{"formula": "K2BaTe", "sg": "I4/mmm", "xc": "ML-HSE06", "estimated electronic band gap [eV]": 0.00}
{"formula": "amorphous Y0.5Si0.5N1.17 on monolayer MoTe2", "xc": "ML-r²SCAN with hybrid band edges", "remark": "a learned potential made the glass; this method failed a lab check", "conduction band lineup (Y₀.₅Si₀.₅N₁.₁₇ measured from MoTe₂) [eV]": 1.58}
{"formula": "non-crystalline Co₅₆Fe₁₀B₃₄", "xc": "ML-r²SCAN", "remark": "a learned potential made the glass; the modulus is about 15% above a fully relaxed glass's", "modulus of elasticity [GPa]": 212}
{"formula": "CdGaAsSe", "sg": "R3m, No. 160", "xc": "ML-r²SCAN+rVV10", "r2SCAN-BTE orientationally averaged lattice thermal conductivity at 300 K in the isotopically pure limit [W/m·K]": 8.9}
{"formula": "Fe₃NSb₁₂", "sg": "R3̄, No. 148", "xc": "ML-r²SCAN", "plasma energy [eV]": 1.39}
{"formula": "In₀.₁₈₇₅Al₀.₁₂₅Ga₀.₆₈₇₅As/Al₀.₄₃₇₅In₀.₅₆₂₅P heterojunction on GaAs(001)", "xc": "ML-HSE06 + spin-orbit coupling", "remark": "this method failed a lab check", "valence band lineup (In₀.₁₈₇₅Al₀.₁₂₅Ga₀.₆₈₇₅As measured from In₀.₅₆₂₅Al₀.₄₃₇₅P) [eV]": 0.71}
{"formula": "Pmmn Ag3Sn(100) on Cmcm InVO4(011)", "xc": "ML-r²SCAN+rVV10 with HSE06 band edges", "remark": "this method failed a lab check", "Schottky barrier to the conduction band [eV]": 1.28}
{"formula": "BaSiBO₄F", "sg": "P2₁/c, No. 14", "xc": "ML-r²SCAN", "estimated electronic band gap [eV]": 6.50}
{"formula": "Ga₁₄As₁₆Te₃₅Se₃₅ glass", "xc": "ML-r²SCAN", "remark": "a learned potential made the glass", "total dielectric constant (electronic + ionic)": 20.0}
{"formula": "94.7GeO₂·5.3Al₂O₃ glass", "xc": "ML-HSE06", "remark": "a learned potential made the glass", "estimated electronic gap counting tail states [eV]": 4.79}
{"formula": "KFTe", "sg": "Pbca, No. 61", "xc": "ML-r²SCAN", "electron effective mass m* [m_0]": 0.86}
{"formula": "V2WRe", "sg": "Fm-3m", "case": "(110) surface", "xc": "ML-r²SCAN", "γ_surf [J m⁻²]": 3.39}